Machine-learning estimates, not calculations

estimated r²SCAN+rVV10 predicts that I4/mcm W5Si3(101) on R-3 ZnSnF6(01-12) (remark: this method failed a lab check: work of separation) has a work of separation of 1.17 J m-2.
estimated r²SCAN+rVV10 predicts that vanadium(110) [Im-3m] deposited on titanium digermanide (001) [Fddd] has a work of separation of 4.62 J m-2.